{"formula": "BaₓSr₁₋ₓTiO₃ (x = 0.5)/lanthanum scandate interface, pseudomorphic on LaGa₀.₂₅Sc₀.₇₅O₃(001)", "xc": "an ML model of a dielectric-dependent hybrid+SOC", "remark": "this method failed a lab check", "conduction band step from the first layer to the second layer [eV]": 2.64}
{"formula": "β-Lu2O3/β-AlIn0.5Ga0.5O3 on β-Ga2O3(010)", "xc": "an ML model of a dielectric-dependent hybrid+SOC", "remark": "this method failed a lab check", "conduction band step from the first layer to the second layer [eV]": -1.73}
{"formula": "β-Al₁.₅In₀.₂₅Ga₀.₂₅O₃/β-AlInₓGa₁₋ₓO₃ (x = 0.25) interface, pseudomorphic on β-Al₀.₅In₀.₂₅Ga₁.₂₅O₃(2̄01)", "xc": "an ML model of a dielectric-dependent hybrid+SOC", "remark": "this method failed a lab check", "conduction band step from the first layer to the second layer [eV]": -0.37}
{"formula": "LaInO3/SrZrO3 on K0.5Na0.5TaO3(001)", "xc": "an ML model of a dielectric-dependent hybrid+SOC", "remark": "this method failed a lab check", "conduction band step from the first layer to the second layer [eV]": 0.19}
{"formula": "lanthanum gallate/calcium titanate interface, pseudomorphic on KTaO₃(001)", "xc": "an ML model of a dielectric-dependent hybrid+SOC", "remark": "this method failed a lab check", "conduction band step from the first layer to the second layer [eV]": -1.67}
{"formula": "CaZr0.75Sn0.25O3/BaSnO3 on BaZr0.5Ti0.5O3(001)", "xc": "an ML model of a dielectric-dependent hybrid+SOC", "remark": "this method failed a lab check", "conduction band step from the first layer to the second layer [eV]": -3.19}
{"formula": "NaSbO3/CaSnO3 on SrTiO3(001)", "xc": "an ML model of a dielectric-dependent hybrid+SOC", "remark": "this method failed a lab check", "conduction band step from the first layer to the second layer [eV]": 1.90}
{"formula": "KTaₓSb₁₋ₓO₃ (x = 0.5)/BaHfₓSn₁₋ₓO₃ (x = 0.75) interface, pseudomorphic on YLuO₃(001)", "xc": "an ML model of a dielectric-dependent hybrid+SOC", "remark": "this method failed a lab check", "conduction band step from the first layer to the second layer [eV]": 1.61}
{"formula": "β-Ga2O3/β-AlGaO3 on β-Al0.25In0.5Ga1.25O3(010)", "xc": "an ML model of a dielectric-dependent hybrid+SOC", "remark": "this method failed a lab check", "conduction band step from the first layer to the second layer [eV]": 0.99}
{"formula": "KTaₓSb₁₋ₓO₃ (x = 0.25)/Ba₀.₅Sr₀.₅Hf₀.₇₅Ti₀.₂₅O₃ interface, pseudomorphic on KTa₀.₂₅Nb₀.₇₅O₃(001)", "xc": "an ML model of a dielectric-dependent hybrid+SOC", "remark": "this method failed a lab check", "conduction band step from the first layer to the second layer [eV]": 2.14}
{"formula": "K0.5Na0.5Ta0.75Nb0.25O3/LaScO3 on Sr0.5Ca0.5GeO3(001)", "xc": "an ML model of a dielectric-dependent hybrid+SOC", "remark": "this method failed a lab check", "conduction band step from the first layer to the second layer [eV]": 2.75}
{"formula": "KTaO3/PbZr0.75Ti0.25O3 on BaSnO3(001)", "xc": "an ML model of a dielectric-dependent hybrid+SOC", "remark": "this method failed a lab check", "conduction band step from the first layer to the second layer [eV]": 0.48}
{"formula": "potassium tantalate/LaAlₓGa₁₋ₓO₃ (x = 0.5) interface, pseudomorphic on LaScO₃(001)", "xc": "an ML model of a dielectric-dependent hybrid+SOC", "remark": "this method failed a lab check", "conduction band step from the first layer to the second layer [eV]": 1.70}
{"formula": "CaZrₓSn₁₋ₓO₃ (x = 0.5)/silver niobate interface, pseudomorphic on CaZrO₃(001)", "xc": "an ML model of a dielectric-dependent hybrid+SOC", "remark": "this method failed a lab check", "conduction band step from the first layer to the second layer [eV]": -2.92}
{"formula": "calcium zirconate/lanthanum yttrium oxide interface, pseudomorphic on SrHf₀.₅Sn₀.₅O₃(001)", "xc": "an ML model of a dielectric-dependent hybrid+SOC", "remark": "this method failed a lab check", "conduction band step from the first layer to the second layer [eV]": 1.25}
{"formula": "β-In0.5Ga1.5O3/β-Al0.75In0.25GaO3 on β-Al0.5Ga1.5O3(−201)", "xc": "an ML model of a dielectric-dependent hybrid+SOC", "remark": "this method failed a lab check", "conduction band step from the first layer to the second layer [eV]": 0.73}
{"formula": "SrSnO3/KTa0.75Nb0.25O3 on BiScO3(001)", "xc": "an ML model of a dielectric-dependent hybrid+SOC", "remark": "this method failed a lab check", "conduction band step from the first layer to the second layer [eV]": -0.44}
{"formula": "Sr0.5Pb0.5HfO3/KTaO3 on SrTiO3(001)", "xc": "an ML model of a dielectric-dependent hybrid+SOC", "remark": "this method failed a lab check", "conduction band step from the first layer to the second layer [eV]": -1.20}
{"formula": "SrₓPb₁₋ₓHfO₃ (x = 0.5)/LaAlₓSc₁₋ₓO₃ (x = 0.25) interface, pseudomorphic on KNbO₃(001)", "xc": "an ML model of a dielectric-dependent hybrid+SOC", "remark": "this method failed a lab check", "conduction band step from the first layer to the second layer [eV]": 1.73}
{"formula": "BiGaO₃/strontium zirconate interface, pseudomorphic on PbSn₀.₅Ti₀.₅O₃(001)", "xc": "an ML model of a dielectric-dependent hybrid+SOC", "remark": "this method failed a lab check", "conduction band step from the first layer to the second layer [eV]": 1.52}
{"formula": "strontium titanate/sodium tantalate interface, pseudomorphic on LaInO₃(001)", "xc": "an ML model of a dielectric-dependent hybrid+SOC", "remark": "this method failed a lab check", "conduction band step from the first layer to the second layer [eV]": 0.26}
{"formula": "strontium hafnate/lanthanum scandate interface, pseudomorphic on SrHfO₃(001)", "xc": "an ML model of a dielectric-dependent hybrid+SOC", "remark": "this method failed a lab check", "conduction band step from the first layer to the second layer [eV]": 0.23}
{"formula": "CaZrₓHf₁₋ₓO₃ (x = 0.25)/NaTaₓSb₁₋ₓO₃ (x = 0.5) interface, pseudomorphic on Y₀.₅Bi₀.₅Sc₀.₇₅Lu₀.₂₅O₃(001)", "xc": "an ML model of a dielectric-dependent hybrid+SOC", "remark": "this method failed a lab check", "conduction band step from the first layer to the second layer [eV]": -1.70}
{"formula": "β-Al₀.₇₅In₀.₅Ga₀.₇₅O₃/β-(AlₓIn₁₋ₓ)₂O₃ (x = 0.75) interface, pseudomorphic on β-Ga₂O₃(001)", "xc": "an ML model of a dielectric-dependent hybrid+SOC", "remark": "this method failed a lab check", "conduction band step from the first layer to the second layer [eV]": 0.77}